Predictions of a model fitted to DFT for materials that may not exist (not calculations)

According to ML-r2SCAN+rVV10 with HSE06 band edges, the zircon-type HfSiO₄(101)/tetragonal AlInP₂(100) [zincblende (110)] heterojunction has a conduction band offset (HfSiO₄ relative to AlInP₂) of 2.39 eV.
At the ML-r2SCAN+rVV10 with HSE06 band edges level, the tetragonal Ag₄SiO₄(111)/cubic GeTe(100) heterojunction shows a conduction band offset (Ag₄SiO₄ relative to GeTe) of -0.03 eV.
At the ML-r2SCAN+rVV10 with HSE06 band edges level, the rhombohedral PrAlO₃(101̄1)/cubic SrZrO₃(110) heterojunction (remark: 4f levels left out) shows a conduction band offset (PrAlO₃ relative to SrZrO₃) of 0.48 eV.
At the ML-r2SCAN+rVV10 with HSE06 band edges level, the fergusonite PrNbO₄(110)/rhombohedral GeTe(112̄0) heterojunction (remark: 4f levels left out) shows a conduction band offset (PrNbO₄ relative to GeTe) of 1.81 eV.
At the ML-r2SCAN+rVV10 with HSE06 band edges level, the half-Heusler YPtSb(100)/orthorhombic SrSi₆N₈(100) heterojunction shows a conduction band offset (YPtSb relative to SrSi₆N₈) of -1.16 eV.
At the ML-r2SCAN+rVV10 with HSE06 band edges level, the HfO₂(010) [Pbca]/rhombohedral B₆P(0001) heterojunction shows a conduction band offset (HfO₂ relative to B₆P) of -0.15 eV.
At the ML-r2SCAN+rVV10 with HSE06 band edges level, the rhombohedral Sb₂TeSe₂(0001)/tetragonal PbTiO₃(100) heterojunction shows a conduction band offset (Sb₂TeSe₂ relative to PbTiO₃) of -1.57 eV.
According to ML-r2SCAN+rVV10 with HSE06 band edges, the SiO₂(101) [I4̄2d]/trigonal Li₂CeN₂(0001) heterojunction has a conduction band offset (SiO₂ relative to Li₂CeN₂) of 0.87 eV.